A fitted model's guesses (not calculations)

| compound | space group | case | method | remark | result |
|---|---|---|---|---|---|
| monolayer antimonene contacted by Au(100) | - | - | ML-r²SCAN+rVV10 | - | Wad (unrelaxed) 1.07 J/m2 |
| orthorhombic Fe13Tc3 | Amm2, orthorhombic | - | ML-r2SCAN meta-GGA | - | predicted electronic band gap 0.00 eV |
| monoclinic Cs2O6Sr2Te | C2/m, monoclinic | - | ML-r2SCAN meta-GGA | - | predicted electronic band gap 3.15 eV |
| orthorhombic Al3N4Y | Pmn21, orthorhombic | antisite N on the Y sublattice | ML-DD-RSH-CAM | further charges may be stable | (0/+1) charge transition level above the VBM 2.03 eV |